Estimates for ideal, clean interfaces

Compound	Functional	Remark	Result
monoclinic indium niobate (11-1)/cubic calcium oxide (100) interface	surrogate r²SCAN+rVV10	-	ideal work of separation (W_sep) 1.11 J/m2
Fm-3m CoSi2(111) on P63/mcm Zr5Si3(10-11)	surrogate r²SCAN+rVV10	-	ideal work of separation (W_sep) 3.3 J/m2
antifluorite dirhodium phosphide (100)/tetragonal manganese aluminum (001) interface	surrogate r²SCAN+rVV10	-	ideal work of separation (W_sep) 5.64 J/m2
monoclinic niobium diarsenide (20-1)/cubic lanthanum(100) interface	surrogate r²SCAN+rVV10	-	ideal work of separation (W_sep) 3.07 J/m2
tetragonal Nb3B2(100)/tetragonal pentamolybdenum trisilicide (101) interface	surrogate r²SCAN+rVV10	-	ideal work of separation (W_sep) 4.74 J/m2
orthorhombic scandium monosilicide (001)/L12 ThRh3(100) interface	surrogate r²SCAN+rVV10	-	ideal work of separation (W_sep) 4.93 J/m2
Au(001) on HfO2(110) (polar orthorhombic hafnia structure)	surrogate r²SCAN+rVV10	this method failed a lab check: a work of adhesion's change between two substrates	separation work 1.12 J/m2
tetragonal cadmium tin arsenide (100)/tetragonal AgLaOS(001) interface	surrogate r²SCAN+rVV10	-	ideal work of separation (W_sep) 0.83 J/m2
cubic YZn(100)/tetragonal tellurium dioxide (100) interface	surrogate r²SCAN+rVV10	this method failed a lab check: work of separation	ideal work of separation (W_sep) 5.27 J/m2
cubic V3Sn(111)/CsCl-type NdZn(100) interface	surrogate r²SCAN+rVV10	-	ideal work of separation (W_sep) 3.13 J/m2
monoclinic zirconium trisulfide (001)/rhombohedral NaTmS2(10-14) interface	surrogate r²SCAN+rVV10	-	ideal work of separation (W_sep) 0.34 J/m2
P-3m1 PtSe2(0001) on P21/c MoO2(100)	surrogate r²SCAN+rVV10	-	ideal work of separation (W_sep) 0.5 J/m2
cubic boron phosphide (110)/hexagonal tungsten diselenide (0001) interface	surrogate r²SCAN+rVV10	-	ideal work of separation (W_sep) 0.32 J/m2
Pm-3m TiTc(111) on R-3m CaCN2(01-12)	surrogate r²SCAN+rVV10	this method failed a lab check: work of separation	ideal work of separation (W_sep) 1.33 J/m2
cubic magnesium aluminate (100)/cubic gallium arsenide (100) interface	surrogate r²SCAN+rVV10	-	ideal work of separation (W_sep) 2.2 J/m2
cubic NiMnSb(111)/hcp osmium(0001) interface	surrogate r²SCAN+rVV10	-	ideal work of separation (W_sep) 4.13 J/m2
P63/mcm Ti5Si3(10-10) on Cmcm CaPtO3(110)	surrogate r²SCAN+rVV10	this method failed a lab check: work of separation	ideal work of separation (W_sep) 5.93 J/m2
bcc lithium(110)/hexagonal Nb3S4(10-10) interface	surrogate r²SCAN+rVV10	-	ideal work of separation (W_sep) 2.05 J/m2
orthorhombic ruthenium diboride (110)/monoclinic Pt3Si(10-1) interface	surrogate r²SCAN+rVV10	-	ideal work of separation (W_sep) 3.57 J/m2
R-3m Ti5Al2C3(0001) on Cmc21 Mg2PN3(100)	surrogate r²SCAN+rVV10	this method failed a lab check: work of separation	ideal work of separation (W_sep) 1.6 J/m2
cubic AuZn(111)/rock-salt potassium fluoride (100) interface	surrogate r²SCAN+rVV10	this method failed a lab check: work of separation	ideal work of separation (W_sep) 0.52 J/m2
hexagonal molybdenum diselenide (0001)/cubic lead sulfide (110) interface	surrogate r²SCAN+rVV10	-	ideal work of separation (W_sep) 0.4 J/m2
hexagonal yttrium diboride (10-10)/cubic HoTl(110) interface	surrogate r²SCAN+rVV10	-	ideal work of separation (W_sep) 3.28 J/m2
Cmcm VB(010) on P6/mmm YCu5(10-10)	surrogate r²SCAN+rVV10	-	ideal work of separation (W_sep) 3.8 J/m2
R-3m KLaO2(0001) on R-3m Th3N4(0001)	surrogate r²SCAN+rVV10	-	ideal work of separation (W_sep) 0.27 J/m2
rhombohedral Ba2PCl(0001)/tetragonal Ba2ZnN2(101) interface	surrogate r²SCAN+rVV10	-	ideal work of separation (W_sep) 0.24 J/m2
cubic SrPd2(110)/monoclinic Sr2Ru3O10(10-1) interface	surrogate r²SCAN+rVV10	-	ideal work of separation (W_sep) 2.8 J/m2
hexagonal BaAg5(11-21)/C15 PrMg2(111) interface	surrogate r²SCAN+rVV10	-	ideal work of separation (W_sep) 1.7 J/m2
Pm-3m BaZrO3(100) on Fm-3m NaCl(100)	surrogate r²SCAN+rVV10	-	ideal work of separation (W_sep) 0.62 J/m2
platinum(001) deposited on N-ended ε-TaN-structured tantalum nitride (11−21)	surrogate r²SCAN+rVV10	this method has passed no lab check, and failed one on pairs that react	separation work 3.55 J/m2
Pmmn Ag3Sn(021) on Pnma TlAgTe(101)	surrogate r²SCAN+rVV10	this method failed a lab check: work of separation	ideal work of separation (W_sep) 0.87 J/m2
hexagonal Hf5Ge3(10-10)/trigonal tin disulfide (0001) interface	surrogate r²SCAN+rVV10	this method failed a lab check: work of separation	ideal work of separation (W_sep) 3.54 J/m2